Formula, Method, Remark, Valence band offset of GaAs with respect to In0.75Ga0.25As0.125P0.875 [eV]
"GaAs/In0.75Ga0.25As0.125P0.875, strained to Ge (110)", ML-HSE06 with spin–orbit coupling, this method failed a lab check, 0.23